Surrogate-model predictions

According to surrogate r2SCAN+rVV10, NbAs (101) on a BaZnO2 (10-10) substrate (remark: this method failed a lab check: work of separation) has a work of separation W_sep of 2.07 J m-2.
According to surrogate r2SCAN+rVV10, KHoS2 (10-14) on a GaAs (110) substrate has a work of separation W_sep of 0.54 J m-2.
According to surrogate r2SCAN+rVV10, NbAs2 (10-1) on a BaAgP (10-10) substrate (remark: this method failed a lab check: work of separation) has a work of separation W_sep of 1.12 J m-2.
According to surrogate r2SCAN+rVV10, Ti3Al (0001) on a Mo (110) substrate has a work of separation W_sep of 5.33 J m-2.
According to surrogate r2SCAN+rVV10, R-3m KNdTe2(0001) on P63mc ZnS(0001)A has a work of separation W_sep of 0.37 J m-2.
At the surrogate r2SCAN+rVV10 level, InSb (110) on a RbO (013) substrate shows a work of separation W_sep of 0.24 J m-2.
At the surrogate r2SCAN+rVV10 level, Nd (0001) on a CrO2 (100) substrate shows a work of separation W_sep of 3.67 J m-2.
At the surrogate r2SCAN+rVV10 level, Ni2In3 (0001) on a Cu3Ge (100) substrate shows a work of separation W_sep of 1.95 J m-2.
According to surrogate r2SCAN+rVV10, Cu15Si4 (110) on a Pt3Ge (112) substrate has a work of separation W_sep of 3.29 J m-2.
At the surrogate r2SCAN+rVV10 level, P63/mmc Ru(10-11) on Fm-3m Co(111) shows a work of separation W_sep of 5.04 J m-2.
At the surrogate r2SCAN+rVV10 level, Ti6Ge5 (010) on a HfS2 (0001) substrate (remark: this method failed a lab check: work of separation) shows a work of separation W_sep of 0.75 J m-2.
According to surrogate r2SCAN+rVV10, the LiTaO3 (10−10)–Ca (111) interface (remark: this method failed a lab check: a work of adhesion's change between two substrates) has a work of separation W_sep of 1.53 J m-2.
According to surrogate r2SCAN+rVV10, CdZnTe2 (112) [zincblende (110)] on a SnSe (100) [Pnma] substrate has a work of separation W_sep of 0.26 J m-2.
At the surrogate r2SCAN+rVV10 level, SrPd5 (10-10) on a rhombohedral MoS2 (0001) substrate (remark: this method failed a lab check: work of separation) shows a work of separation W_sep of 1.23 J m-2.
At the surrogate r2SCAN+rVV10 level, Fd-3m Si(110) on Pnma CaTiO3(100) shows a work of separation W_sep of 1.88 J m-2.
At the surrogate r2SCAN+rVV10 level, the TiAl-terminated Ti3AlN (001)–Cr (110) interface (remark: this method has passed no lab check, and failed one on pairs that react) shows a work of separation W_sep of 3.27 J m-2.
According to surrogate r2SCAN+rVV10, Ag2BaSnSe4 (001) on a trigonal La2O3 (01-11) substrate has a work of separation W_sep of 0.62 J m-2.
According to surrogate r2SCAN+rVV10, CoAl (100) on an InSb (100) substrate (remark: this method failed a lab check: work of separation) has a work of separation W_sep of 3.6 J m-2.
According to surrogate r2SCAN+rVV10, MnF2 (100) on a SrCaSn (100) substrate has a work of separation W_sep of 1.52 J m-2.
At the surrogate r2SCAN+rVV10 level, Nb3Sn (100) on an InTaO4 (110) substrate (remark: this method failed a lab check: work of separation) shows a work of separation W_sep of 2.48 J m-2.
According to surrogate r2SCAN+rVV10, rhombohedral Ga2O3 (0001) on a Li2O (111) substrate has a work of separation W_sep of 1.64 J m-2.
According to surrogate r2SCAN+rVV10, PtGe (001) on a Cr3C2 (001) substrate has a work of separation W_sep of 3.04 J m-2.
According to surrogate r2SCAN+rVV10, RbI (100) on a ZnSnAs2 (100) substrate has a work of separation W_sep of 0.18 J m-2.
According to surrogate r2SCAN+rVV10, SrTl (110) on an YCuO2 (11-20) substrate (remark: this method failed a lab check: work of separation) has a work of separation W_sep of 0.98 J m-2.